Machine-learning estimates, not calculations

| Formula | Space group | System | Method | Migration barrier [eV] |
|---|---|---|---|---|
| wurtzite gallium(III) nitride | P6_3mc | interstitial zirconium diffusion, doubly positive | estimated r²SCAN | 1.83 |
| Al2O3 | R-3c | Li migration by the vacancy mechanism, corundum, on Al's site, paired with a vacancy of Al, charge -5 | ML-estimated HSE | 2.21 |
| diamond-cubic germanium | Fd-3m | vacancy-assisted diffusion of substitutional antimony on germanium sites, singly negative | surrogate r²SCAN | 0.95 |
| zinc-blende cadmium telluride | F-43m | interstitial titanium diffusion, doubly positive | estimated r²SCAN | 0.81 |
| wurtzite beryllia | P6_3mc | interstitial nitrogen diffusion, singly positive | ML-predicted r²SCAN | 2.19 |
| polar orthorhombic hafnium dioxide | Pca2_1 | interstitial bismuth diffusion, singly negative | ML-r²SCAN | 1.06 |
| zinc-blende aluminum arsenide | F-43m | interstitial zinc diffusion, doubly positive | ML-estimated HSE | 0.46 |
| monoclinic zirconium oxide | P2_1/c | interstitial tantalum diffusion, net charge 0 | surrogate r²SCAN | 2.56 |
| fluorite-type calcium fluoride | Fm-3m | interstitial tantalum diffusion, doubly positive | ML-estimated r²SCAN | 2.27 |
| zinc-blende gallium(III) phosphide | F-43m | interstitial nickel diffusion, doubly positive | ML-HSE | 0.84 |
| diamond-cubic silicon | Fd-3m | vacancy-assisted diffusion of substitutional strontium on silicon sites, net charge 0 | surrogate HSE | 2.63 |
| rhombohedral lanthanum aluminum oxide | R-3c | interstitial vanadium diffusion, net charge +5 | ML-predicted r²SCAN | 2.7 |
| zircon-type hafnium orthosilicate | I4_1/amd | interstitial germanium diffusion, doubly negative | ML-r²SCAN | 0.84 |
| zinc-blende ZnS | F-43m | interstitial gallium diffusion, singly positive | ML-r²SCAN | 0.98 |
| wurtzite zinc(II) oxide | P6_3mc | vacancy-assisted diffusion of substitutional carbon on oxygen sites, doubly positive | ML-predicted HSE | 1.77 |
| ordered zinc-blende Si0.5Ge0.5 | F-43m | interstitial vanadium diffusion, net charge 0 | ML-r²SCAN | 1.48 |
| zinc-blende ZnSe | F-43m | interstitial tungsten diffusion, doubly positive | surrogate r²SCAN | 1.1 |
| rock-salt magnesia | Fm-3m | interstitial platinum diffusion, doubly positive | ML-estimated HSE | 1.34 |
| 3C-silicon carbide | F-43m | interstitial zinc diffusion, net charge 0 | surrogate HSE | 1.42 |
| zinc-blende indium(III) phosphide | F-43m | interstitial platinum diffusion, net charge 0 | estimated r²SCAN | 0.75 |
| C | Fd-3m | Cr migration by the interstitial mechanism, diamond-cubic, charge 0 | ML-HSE | 2.71 |
| rhombohedral yttrium oxyfluoride | R-3m | interstitial sulfur diffusion, net charge 0 | estimated HSE | 1.08 |
| Y3Al5O12 | Ia-3d | Pd migration by the interstitial mechanism, garnet, charge +2 | estimated r²SCAN | 0.95 |
| cuprite dicopper oxide | Pn-3m | interstitial hafnium diffusion, net charge +4 | ML-r²SCAN | 1.19 |
| rutile germanium oxide | P4_2/mnm | interstitial cobalt diffusion, triply positive | ML-estimated r²SCAN | 2.33 |
| bcc tantalum metal | Im-3m | vacancy-assisted diffusion of substitutional antimony on tantalum sites | surrogate r²SCAN | 1.03 |
| LiTaO3 | R3c | Si migration by the interstitial mechanism, rhombohedral, charge +4 | ML-estimated r²SCAN | 2.39 |
| bixbyite scandium(III) oxide | Ia-3 | interstitial lanthanum diffusion, triply positive | ML-r²SCAN | 2.28 |
| zinc-blende ZnTe | F-43m | interstitial arsenic diffusion, singly negative | ML-predicted r²SCAN | 0.6 |
| rutile titania | P4_2/mnm | interstitial bismuth diffusion, singly positive | estimated HSE | 1.32 |
| zircon-type ZrSiO4 | I4_1/amd | vacancy-assisted diffusion of substitutional sulfur on oxygen sites, net charge 0 | ML-estimated HSE | 4.17 |
| β-gallia | C2/m | vacancy-assisted diffusion of substitutional carbon on gallium sites, doubly negative | surrogate HSE | 3.01 |